Machine-learning estimates, not calculations

{"formula": "HfZrO4", "sg": "Pc", "case": "single Ta atom replacing Zr and a vacant O site side by side, an ordered alloy", "xc": "ML-estimated HSE06", "remark": "shallow levels aren't counted", "transition level for +3/+1 relative to the VBM [eV]": 3.55}
{"formula": "baddeleyite-type HfO2", "case": "Cu on Hf's site next to Mo on Hf's site", "xc": "surrogate HSE06", "remark": "shallow levels aren't counted", "ε(-1/-2) above the valence band maximum [eV]": 3.35}
{"formula": "monoclinic ZrO2", "sg": "P21/c", "case": "Ta_Zr-Zn_Zr pair", "xc": "estimated HSE06", "remark": "shallow levels aren't counted", "+1/0 charge-state transition energy above the VBM [eV]": 1}